Crystal & Space group & Method & Optical dielectric constant \\
\hline
NaLaScSbO$_{6}$ & No. 14 & ML-DFT (r2SCAN) & 4.05 \\